ML-DFT-r2SCAN predicts that a-SiO₂/a-HfO₂ (oxide layer: 75% B + 25% Nd) (remark: a learned potential made the glass; this method failed a lab check; the HfO2 is largely crystalline) has a ΔVth of -0.312 V.
ML-DFT-r2SCAN predicts that a-SiO₂/a-HfO₂ (oxide layer: 75% Sn + 25% Tc) (remark: a learned potential made the glass; this method failed a lab check; the HfO2 is largely crystalline) has a ΔVth of -0.068 V.
ML-DFT-r2SCAN gives a-SiO₂/a-HfO₂ (oxide layer: 75% Pa + 25% Zr) (remark: a learned potential made the glass; this method failed a lab check; the HfO2 is largely crystalline) a ΔVth of -0.163 V.
ML-DFT-r2SCAN gives a-SiO₂/a-HfO₂ (oxide layer: 75% Ce + 25% Sn) (remark: a learned potential made the glass; this method failed a lab check; the HfO2 is largely crystalline) a ΔVth of -0.416 V.
ML-DFT-r2SCAN gives a-SiO₂/a-HfO₂ (oxide layer: 75% W + 25% Ti) (remark: a learned potential made the glass; this method failed a lab check; the HfO2 is largely crystalline) a ΔVth of -0.191 V.
ML-DFT-r2SCAN predicts that a-SiO₂/a-HfO₂ (oxide layer: 75% P + 25% Mo) (remark: a learned potential made the glass; this method failed a lab check; the HfO2 is largely crystalline) has a ΔVth of -0.457 V.
ML-DFT-r2SCAN predicts that a-SiO₂/a-HfO₂ (Nb oxide layer, 10.9×10¹⁴ cations cm⁻²) (remark: a learned potential made the glass; this method failed a lab check; the HfO2 is largely crystalline) has a ΔVth of -0.238 V.
ML-DFT-r2SCAN predicts that a-SiO₂/a-HfO₂ (oxide layer: 75% Ce + 25% Eu) (remark: a learned potential made the glass; this method failed a lab check; the HfO2 is largely crystalline) has a ΔVth of -0.465 V.
ML-DFT-r2SCAN predicts that amorphous SiO2/HfO2 with an oxide layer of 75% Si and 25% Ca (remark: a learned potential made the glass; this method failed a lab check; the HfO2 is largely crystalline) has a ΔVth of -0.361 V.
ML-DFT-r2SCAN predicts that a-SiO₂/a-HfO₂ (oxide layer: 75% Zr + 25% Ti) (remark: a learned potential made the glass; this method failed a lab check; the HfO2 is largely crystalline) has a ΔVth of -0.063 V.
ML-DFT-r2SCAN predicts that (Ce,Nb)Ox-inserted amorphous SiO₂/HfO₂ at a cation dose of 10.9×10¹⁴ cm⁻² (50% Ce, 50% Nb) (remark: a learned potential made the glass; this method failed a lab check; the HfO2 is largely crystalline) has a ΔVth of -0.437 V.
ML-DFT-r2SCAN gives a-SiO₂/a-HfO₂ (oxide layer: 75% Pb + 25% Ga) (remark: a learned potential made the glass; this method failed a lab check; the HfO2 is largely crystalline) a ΔVth of -0.769 V.